None of the values below was calculated or measured; each is a machine-learned estimate of what the named method would yield. Some random noise has been added.

In the case of a single Ta atom replacing Ga and a single H interstitial in adjacent positions in the GaSb (F-43m) lattice, the binding energy (energy released when two neutral defects form a neutral pair) from ML-HSE06 is 1.82 eV.
Evaluating the pair binding energy (energy of the isolated neutral defects minus that of the neutral pair) for substitutional Ta on the Al site in the first coordination shell of the H-on-O substitution in Al2O3 (R-3c) with ML-HSE06 gives about 2.6 eV.
Modelling the nearest-neighbour pair of a single Ag interstitial and Te at a site normally held by Se in bulk 2H-WSe2 with ML-HSE06, one finds that the neutral-state binding energy is about -0.14 eV.
Method: ML-HSE06; property: pairwise binding energy; structure: substitutional Ca on the La site next to a single Ge atom replacing Al in rhombohedral LaAlO3 (remark: all defects neutral); value: 4.89 eV.
If you need the pairwise binding energy for a complex of a single Ti interstitial and Sn occupying one B site at nearest-neighbour separation in BAs (remark: all defects neutral), ML-HSE06 gives -0.5 eV.
Based on ML-HSE06, the defect-defect binding energy for one Sc atom in place of a host Zn atom in the first coordination shell of Al occupying one Zn site in zinc-blende ZnS (remark: all defects neutral) is estimated at 0.7 eV.
ML-HSE06 predicts the binding energy for the Mg-on-Ti substitution immediately neighbouring Bi on the O sublattice in SrTiO3 (remark: all defects neutral) to be 1.82 eV.
With exchange and correlation described by ML-HSE06, the defect-pair binding energy for the nearest-neighbour pair of a single Na interstitial and the Cd_Ga substitutional defect in zinc-blende GaAs (remark: all defects neutral) is 1.9 eV.
The table lists the ML-HSE06 pair binding strength (energy by which the neutral pair lies below its separate neutral constituents) for ZnSe (F-43m) containing the Fe_Zn substitutional defect and substitutional In on the Zn site as nearest neighbours as 0.75 eV.
According to ML-HSE06, the association energy (energy released on pairing, with all species neutral) for interstitial Hf trapped at the Te vacancy in zinc-blende CdTe equals 2.12 eV.
The ML-HSE06 prediction for the pair binding strength (energy by which the neutral pair lies below its separate neutral constituents) of the Pd-on-Sc substitution directly beside interstitial W in bixbyite Sc2O3 is 3.3 eV.
For the Mn interstitial next to Ti occupying one Zn site in InGaZnO4 (P2/m), we find the ML-HSE06 complex binding energy (sum of the two neutral formation energies minus that of the neutral pair) to be 0.2 eV.
With ML-HSE06, the pairwise binding energy for substitutional Ta on the Ti site adjacent to the W interstitial in TiO2 (I41/amd) (remark: all defects neutral) is -0.3 eV.
For the H_i defect directly beside one Mo atom in place of a host Zn atom in zinc-blende ZnTe, the association energy (energy released on pairing, with all species neutral) at the ML-HSE06 level of theory is 1.75 eV.
Method: ML-HSE06; property: complex binding energy (sum of the two neutral formation energies minus that of the neutral pair); structure: a single As atom replacing Zn immediately neighbouring a single S vacancy in zinc-blende ZnS; value: 2.25 eV.
Modelling an extra Zn atom between lattice sites and C occupying one Se site in adjacent positions in the zinc-blende ZnSe lattice with ML-HSE06, one finds that the pair binding energy (energy of the isolated neutral defects minus that of the neutral pair) is 3.66 eV.
Note on bulk hexagonal BN with the Sb-on-N substitution sitting right next to an extra Cr atom between lattice sites: pair stabilization energy (energy saved by combining two neutral defects into a neutral complex) with ML-HSE06 is -0.29 eV.
